A fitted model's guesses for possibly hypothetical materials (not simulated directly):

Calculations on CaRhEu (space group No. 194) with ML-r²SCAN yield a d(log moment)/d(log volume) of -0.01.
With ML-r²SCAN, we obtain for MgAu2O4 (space group No. 141) (at 300 K) a wave-like tunneling share of κ_L in percent of 2.2.
With ML-r2SCAN+rVV10 with HSE06 band edges, we obtain for MgB2(0001)/Cu3PSe4(010) (remark: this method failed a lab check) an E_F − E_v at the interface of 0.48 eV.
Calculations on Rb2CdI4S4 (space group Ibam) with ML-r²SCAN yield a vibrational frequency with the highest IR intensity of 261 cm⁻¹.
With ML-r2SCAN+rVV10, we obtain for Cs3AgBiAsCl10 (space group No. 139) an estimated ∂E_g/∂(ln V) of 3.22 eV.
With ML-r2SCAN+rVV10 and r2SCAN, we obtain for PrNb3O9 (space group No. 14) a polaronic binding energy of a hole of 378 meV.
Calculations on a FeB4 contact to β-Ga2O3(-201) with ML-r2SCAN with HSE06 band edges (remark: this method failed a lab check) yield an E_F − E_v at the interface of 4.32 eV.
Calculations on Ca6Ge5Sn (space group No. 65) with ML-r²SCAN yield a 44 component of the elastic stiffness tensor in Voigt notation of 30.2 GPa.
Calculations on Mg5Sc2Pd3Rh2Au (space group P63mc) with ML-r²SCAN yield an interband contribution to ε_2 at 2 eV of 13.8.
With ML-r²SCAN, we obtain for In2Cu6Al5 (space group Pm-3) an atomization energy per atom of 3.68 eV atom⁻¹.
Calculations on La2YHf (space group P4/mmm) with ML-r²SCAN yield an interband contribution to ε_2 at 3 eV of 10.5.
Calculations on cadmium metavanadate (space group No. 162) with ML-r²SCAN yield an electronic band gap at the r2SCAN level without SOC of 1.84 eV.